Estimated by a model fitted to DFT

Q: What does estimated r2SCAN+rVV10 give for a MgGeP₂(101)/CuGaO₂(011̄2) stack?
A: The work of separation is 1.16 J/m².

Q: What does estimated r2SCAN+rVV10 give for a Rh(100)/SrAg₅(101̄0) stack?
A: The work of separation is 2.75 J/m².

Task: estimate the estimated r2SCAN+rVV10 result for Fm-3m Pt(111) on R-3m Ca2PI(0001) (remark: this method failed a lab check: work of separation).
Answer: work of separation 0.68 J/m²

Q: What does estimated r2SCAN+rVV10 give for a WTe₂(001)/ZrNi₃(101̄1) stack?
A: The work of separation is 1.85 J/m².

Task: estimate the estimated r2SCAN+rVV10 result for a ZrSi(001)/Zr(101̄1) stack.
Answer: work of separation 3.23 J/m²

Task: estimate the estimated r2SCAN+rVV10 result for a MoB(001)/WS₂(0001) stack (remark: this method failed a lab check: work of separation).
Answer: work of separation 0.56 J/m²

Q: What does estimated r2SCAN+rVV10 give for a FePt(001)/SrNbO₃(010) stack?
A: The work of separation is 3.1 J/m².

Task: estimate the estimated r2SCAN+rVV10 result for a Hf(101̄0)/AlB₂(101̄2) stack.
Answer: work of separation 4.36 J/m²

Task: estimate the estimated r2SCAN+rVV10 result for Fm-3m PtIn2(111) on Fm-3m ZrC(100).
Answer: work of separation 1.47 J/m²

Task: estimate the estimated r2SCAN+rVV10 result for a LaAsTe(001)/KYS₂(101̄4) stack.
Answer: work of separation 0.72 J/m²

Task: estimate the estimated r2SCAN+rVV10 result for a LaCuO₃(112̄0)/GdScO₃(100) stack (remark: this method failed a lab check: work of separation).
Answer: work of separation 3.19 J/m²

Q: What does estimated r2SCAN+rVV10 give for a Zr₃O(101̄1)/Si(110) stack (remark: this method failed a lab check: work of separation)?
A: The work of separation is 3.56 J/m².

Q: What does estimated r2SCAN+rVV10 give for Fd-3m MgCu2(100) on P4/nmm PbBrF(001) (remark: this method failed a lab check: work of separation)?
A: The work of separation is 0.5 J/m².

Q: What does estimated r2SCAN+rVV10 give for a NiSb₂(101)/TiC(100) stack?
A: The work of separation is 1.09 J/m².

Q: What does estimated r2SCAN+rVV10 give for a ScAl₃(110)/tetragonal PbTiO₃(100) stack (remark: this method failed a lab check: work of separation)?
A: The work of separation is 2.2 J/m².

Task: estimate the estimated r2SCAN+rVV10 result for a CdTe(111)A/La₂GeI₂(0001) stack.
Answer: work of separation 0.23 J/m²

Task: estimate the estimated r2SCAN+rVV10 result for a CoSi(110)/ScAlO₃(100) stack (remark: this method failed a lab check: work of separation).
Answer: work of separation 1.3 J/m²

Task: estimate the estimated r2SCAN+rVV10 result for R-3 CaPdF6(11-20) on C2 BaTi2O5(001).
Answer: work of separation 0.78 J/m²

Q: What does estimated r2SCAN+rVV10 give for a TaB(010)/SrP(101̄0) stack (remark: this method failed a lab check: work of separation)?
A: The work of separation is 2.48 J/m².

Q: What does estimated r2SCAN+rVV10 give for a Ba₃Nb₂O₈(011̄2)/cubic ZrO₂(110) stack?
A: The work of separation is 1.05 J/m².

Q: What does estimated r2SCAN+rVV10 give for a Ta₃Al₂C(110)/Fe₃Al₂Si₄(010) stack?
A: The work of separation is 4.16 J/m².

Q: What does estimated r2SCAN+rVV10 give for a ScAlO₃(110)/hexagonal BN(0001) stack?
A: The work of separation is 0.42 J/m².

Task: estimate the estimated r2SCAN+rVV10 result for an YZn(110)/ferroelectric orthorhombic ZrO₂(100) stack (remark: this method failed a lab check: work of separation).
Answer: work of separation 1.69 J/m²

Task: estimate the estimated r2SCAN+rVV10 result for a Ta₂Te₃(201̄)/Pt₂Ge₃(201) stack.
Answer: work of separation 0.7 J/m²

Q: What does estimated r2SCAN+rVV10 give for Pm-3m NdCd(100) on P-3m1 ThCu2P2(10-11) (remark: this method failed a lab check: work of separation)?
A: The work of separation is 2.11 J/m².

Q: What does estimated r2SCAN+rVV10 give for a Na₂O(111)/Tb₂O₂Te(101) stack?
A: The work of separation is 1.07 J/m².

Q: What does estimated r2SCAN+rVV10 give for R-3m Ti5Al2C3(0001) on P-6m2 MoP(10-11)?
A: The work of separation is 4.5 J/m².

Q: What does estimated r2SCAN+rVV10 give for a BaHfN₂(001)/HfSiO₄(110) stack?
A: The work of separation is 0.56 J/m².

Q: What does estimated r2SCAN+rVV10 give for C2/m NbSb2(20-1) on P63/mmc Hf(0001)?
A: The work of separation is 2.99 J/m².

Task: estimate the estimated r2SCAN+rVV10 result for a HoRh(111)/YPd₃(111) stack.
Answer: work of separation 3.09 J/m²

Q: What does estimated r2SCAN+rVV10 give for P63/mmc Cd(0001) on P6/mmm TaB2(10-11)?
A: The work of separation is 1.42 J/m².

Task: estimate the estimated r2SCAN+rVV10 result for a ZrB₂(101̄1)/TaN(101̄1) [P6̄2m] stack.
Answer: work of separation 3.35 J/m²